Estimated by a model fitted to DFT

ML-estimated r2SCAN+rVV10 run on cubic LuRh2 (110)/cubic niobium-tin (110) junction finished: separation work = 5.87 J/m2
ML-estimated r2SCAN+rVV10 run on P4/mmm Ba2Nb5O9(001) on Pm-3m NdHg(110) finished: separation work = 1.72 J/m2
ML-estimated r2SCAN+rVV10 run on monoclinic Ta2Te3 (20-1)/tungsten (110) (Pm-3n) junction finished: separation work = 1.59 J/m2
ML-estimated r2SCAN+rVV10 run on tetragonal AlGaAs2 (100) [zincblende (110)]/cubic silicon (110) junction finished: separation work = 2.64 J/m2
ML-estimated r2SCAN+rVV10 run on cubic sodium (111)/rhombohedral Pt2Te3 (0001) junction finished: separation work = 0.76 J/m2
ML-estimated r2SCAN+rVV10 run on tetragonal Gd2BiO2 (101)/monoclinic bismuth dioxide (100) junction (remark: this method failed a lab check: work of separation) finished: separation work = 2.78 J/m2
ML-estimated r2SCAN+rVV10 run on Fm-3m Li2O(111) on Fm-3m KI(100) finished: separation work = 0.22 J/m2
ML-estimated r2SCAN+rVV10 run on P4/mmm CuAu(110) on P6/mmm YbSi2(10-11) finished: separation work = 2.44 J/m2
ML-estimated r2SCAN+rVV10 run on tetragonal yttrium tetraboride (001)/monoclinic indium niobate (010) junction (remark: this method failed a lab check: work of separation) finished: separation work = 2.77 J/m2
ML-estimated r2SCAN+rVV10 run on cubic MgAg (100)/cubic aluminum (110) junction finished: separation work = 1.93 J/m2
ML-estimated r2SCAN+rVV10 run on tetragonal zinc fluoride (110)/cubic cadmium selenide (110) junction finished: separation work = 0.36 J/m2
ML-estimated r2SCAN+rVV10 run on cubic vanadium (110)/monoclinic tantalum diantimonide (20-1) junction finished: separation work = 3.06 J/m2
ML-estimated r2SCAN+rVV10 run on orthorhombic Ti6Ge5 (010)/tetragonal niobium arsenide (103) junction finished: separation work = 2.57 J/m2
ML-estimated r2SCAN+rVV10 run on cubic gold (111)/hexagonal erbium (0001) junction finished: separation work = 3.66 J/m2
ML-estimated r2SCAN+rVV10 run on rhombohedral calcium carbonate (10-11)/hexagonal gallium nitride (11-20) junction finished: separation work = 0.95 J/m2
ML-estimated r2SCAN+rVV10 run on cubic yttrium phosphide (100)/cubic gadolinium antimonide (100) junction finished: separation work = 1.12 J/m2
ML-estimated r2SCAN+rVV10 run on hexagonal tungsten mononitride (10-12)/cubic ruthenium aluminide (110) junction finished: separation work = 4.39 J/m2
ML-estimated r2SCAN+rVV10 run on cubic niobium (100)/cubic lithium antimonide (111) junction (remark: this method failed a lab check: work of separation) finished: separation work = 1.4 J/m2
ML-estimated r2SCAN+rVV10 run on hexagonal AlTi4N3 (0001)/cubic NbRh3 (111) junction finished: separation work = 5.44 J/m2
ML-estimated r2SCAN+rVV10 run on orthorhombic BaPd (010)/cubic HfPdSn (100) junction (remark: this method failed a lab check: work of separation) finished: separation work = 1.59 J/m2
ML-estimated r2SCAN+rVV10 run on orthorhombic copper germanium telluride (010)/cubic scandium trialuminide (110) junction finished: separation work = 1.68 J/m2
ML-estimated r2SCAN+rVV10 run on P63/mmc Mg(0001) on P-3m1 Co2AlSi2(11-20) finished: separation work = 2.13 J/m2
ML-estimated r2SCAN+rVV10 run on Fm-3m Ag(100) on C2/c LiTa3O8(110) (remark: this method failed a lab check: work of separation) finished: separation work = 0.57 J/m2
ML-estimated r2SCAN+rVV10 run on cubic NbIr3 (100)/cubic ScPtSb (100) junction (remark: this method failed a lab check: work of separation) finished: separation work = 3.25 J/m2
ML-estimated r2SCAN+rVV10 run on hexagonal zirconium diboride (0001)/orthorhombic palladium tetrafluoride (110) junction (remark: this method failed a lab check: work of separation) finished: separation work = 9.41 J/m2
ML-estimated r2SCAN+rVV10 run on Fm-3m ZrB12(100) on Fm-3m Cs2SnCl6(100) (remark: this method failed a lab check: work of separation) finished: separation work = 0.37 J/m2
ML-estimated r2SCAN+rVV10 run on tetragonal V3S (110)/cubic TiW (111) [bcc (111)] junction finished: separation work = 3.96 J/m2
ML-estimated r2SCAN+rVV10 run on cubic TmMg (100)/orthorhombic strontium hafnate (101) junction (remark: this method failed a lab check: work of separation) finished: separation work = 2.16 J/m2
ML-estimated r2SCAN+rVV10 run on rhombohedral zinc metatitanate (0001)/rhombohedral magnesium titanate (0001) junction finished: separation work = 2.59 J/m2
ML-estimated r2SCAN+rVV10 run on hexagonal niobium nitride (10-10)/tetragonal Ca4As2O (101) junction (remark: this method failed a lab check: work of separation) finished: separation work = 1.28 J/m2
ML-estimated r2SCAN+rVV10 run on Fd-3m NdPt2(100) on Pm-3n Mo3Si(100) finished: separation work = 3.77 J/m2
ML-estimated r2SCAN+rVV10 run on cubic molybdenum (110)/orthorhombic Rb2P3 (001) junction (remark: this method failed a lab check: work of separation) finished: separation work = 0.47 J/m2